# Properties predicted by machine learning for real and hypothetical materials (not simulated directly)

Calculations on Sc2NbRu5B2 (P4/mbm) with ML-r2SCAN yield a predicted band-gap energy of 0.00 eV. Calculations on YSc2V6Te13 (Fddd) with ML-r2SCAN+rVV10 yield a predicted band-gap energy of 0.00 eV. With ML-r2SCAN+rVV10, we obtain for ScMn2CrS8 (P-3m1) a predicted band-gap energy of 0.00 eV. With ML-r2SCAN+U, we obtain for Mg2InFeRh2O8 (R-3m) a predicted band-gap energy of 1.30 eV. With ML-r2SCAN+rVV10, we obtain for Sr12La8Bi5Sb4As6 (I-42d) a predicted band-gap energy of 0.00 eV. With ML-r2SCAN, we obtain for SrAgP (P-6m2) a predicted band-gap energy of 0.12 eV. With ML-r2SCAN, we obtain for Ti4TaN5 (C2/m) a predicted band-gap energy of 0.00 eV. With ML-r2SCAN, we obtain for RhNbO4 (P2_1) a predicted band-gap energy of 0.95 eV.